Sr4PN7O24 [P-1]
functional: ML-DFT (r2SCAN)
frequency ω of the strongest infrared-active mode: 1456 cm-1

Mg3GeO [Pm-3m], Mg vacancy defect, defect formation energy minimized over growth conditions
functional: ML-r2SCAN with HSE06 band edges
remark: further charges may be stable
ΔE_f(q = 0) with the Fermi energy at the VBM: 0.81 eV

C6H14N4 [C2/c]
functional: ML-DFT (r2SCAN)
r²SCAN energy gap without spin-orbit interaction: 3.19 eV

Zn2Al4ScSi [Imm2]
functional: ML-DFT (r2SCAN)
ρλ along the worst axis: 22.6 ×10⁻¹⁶ Ω m²

Pd2GaSb2 [P4/nmm]
functional: ML-DFT (r2SCAN)
resistivity–mean free path product along the best axis: 12.6 ×10⁻¹⁶ Ω m²

ZnAlTa28Si2 [Pmma]
functional: ML-DFT (r2SCAN)
energy width ΔE of the hyperbolic window: 0.000 eV

SrTl2Se2 [R-3m], T/K = 300
functional: ML-DFT (r2SCAN)
lattice part of the thermal conductivity along c: 0.98 W m-1 K-1

Ba3V8Cr2Ge4Au3 [C2]
functional: ML-DFT (r2SCAN)
total DOS at the Fermi energy: 0.473 per eV per atom